crystal	space group	system	theory	remark	result
amorphous Cu8Si36Se56	-	-	ML-r2SCAN+rVV10	a learned potential made the glass	density ρ 3.5 g/cc
Ag(111) on Si-ended La2SiO5(010) (X1 oxyorthosilicate structure)	-	-	ML-r2SCAN+rVV10	this method failed a lab check	work of separation W_sep 0.6 J/m²
AlN(10-10) with a Zr5Si3 overlayer	-	-	ML-r²SCAN	-	interface energy 2.1 J/m²
SrAgSbSe3	C2/m	-	ML-r2SCAN+rVV10	-	effective mass of holes 0.5 mₑ
Ga0.375Al0.625As/AlP0.25As0.75 heterojunction, (001) orientation, at the in-plane lattice constant of GaAs	-	-	ML-HSE06+SOC	this method failed a lab check	barrier height for electrons going from Al0.625Ga0.375As to AlAs0.75P0.25 -0.3 eV
K4Rb2FeTe6	Pmn2_1	-	ML-HSE	-	estimated VBM–CBM gap 1.0 eV
Er5Ta3Cr4Ga3Au	Pmmm	-	ML-r²SCAN	-	formation energy from the elements -0.3 eV/atom
In0.3125Ga0.6875Sb/In0.0625Al0.9375Sb on InAs0.9375Sb0.0625(001)	-	-	ML-HSE06+SOC	this method failed a lab check	barrier height for electrons going from In0.3125Ga0.6875Sb to In0.0625Al0.9375Sb 0.6 eV
Cd2GeSe4 (100)	P4/m	-	ML-r²SCAN	-	E_surf 0.2 J/m²
InN(11-20) deposited on InGa3N4(010) [wurtzite (11-20)]	-	-	ML-r2SCAN+rVV10 with HSE06 band edges	-	barrier height for holes going from InN to InGa3N4 0.1 eV
Ca3Ce2O7	Cmc2_1	-	ML-r²SCAN	-	formation energy from the elements -3.4 eV/atom
KNbO3/Pb0.5Sr0.5ZrO3 heterojunction, (001) orientation, at the in-plane lattice constant of Sr0.5Pb0.5TiO3	-	-	an ML model of a dielectric-dependent hybrid+SOC	this method failed a lab check	barrier height for electrons going from KNbO3 to Sr0.5Pb0.5ZrO3 2.2 eV
YSc3O6	P2_1/m	interstitial lithium, in the growth limit that most favours this defect	ML-r2SCAN with HSE06 band edges	further charges may be stable	formation energy with the Fermi level at midgap -1.1 eV
BiGa3As4	I-42m	-	ML-r2SCAN+rVV10	-	bulk elastic modulus 63 GPa
largely disordered La3Cu/Al2O3	-	-	ML-r²SCAN	a learned potential made the glass	ideal work of separation with unrelaxed surfaces 3.8 J/m²
Zr6CuSn2	P-62m	-	ML-r²SCAN	-	bulk elastic modulus 111 GPa
Tm4Sc15Ni5C16 (010)	Amm2	-	ML-r²SCAN	-	E_surf 1.5 J/m²
CaCd2As2(10-11) deposited on MoSe2(0001)	-	-	ML-r2SCAN+rVV10 with HSE06 band edges	-	barrier height for holes going from CaCd2As2 to MoSe2 1.1 eV
ZnIn2GeO6	R3	-	ML-HSE	-	estimated VBM–CBM gap 3.2 eV
Al8C3N4	R3m	-	ML-r²SCAN	-	electron effective mass m* 0.4 mₑ
Cu(001)/corundum-type In2O3(11−20) stack	-	-	ML-r2SCAN+rVV10	this method failed a lab check	work of separation W_sep 1.7 J/m²
La9Fe3Bi4 (310)	Pm-3m	-	ML-r2SCAN+rVV10	-	E_surf 0.9 J/m²
Al4GeSe7	Aem2	Se on Ge's site, in the growth that favours it most	ML-r2SCAN+rVV10 with HSE06 band edges	further charges may be stable	formation energy with the Fermi level at midgap 1.6 eV
YCo4Ge6	I-42m	-	ML-r²SCAN	-	shear modulus 69 GPa
Na4YSb3Se8	R-3m	(0001) surface	ML-r²SCAN	-	ionization energy 3.3 eV
BaLa2O4	Pnma	Ba migration by the vacancy mechanism, charge: 2, path: the easiest	ML-r2SCAN on a learned potential's paths	-	activation barrier for hopping 0.7 eV
MgTa2Rh3 (113)	P4/mmm	-	ML-r²SCAN	-	E_surf 2.1 J/m²
K6Cu3MoO8	P4_2/mnm	-	ML-r²SCAN	-	electron effective mass m* 7 mₑ
AgSr2NdTi4O12	P-42m	-	ML-r2SCAN+rVV10	-	formation energy from the elements -3.3 eV/atom
amorphous W52Pt48 oxide	-	-	ML-r2SCAN+rVV10	a learned potential made the glass	energy of formation from the elements -1.8 eV/atom
actinium phosphide	C2/c	-	ML-r2SCAN+rVV10	-	electron effective mass m* 0.24 mₑ
Si(110) with a V3Pt overlayer	-	-	ML-r2SCAN with HSE06 band edges	this method failed a lab check	Schottky barrier height for electrons 0.5 eV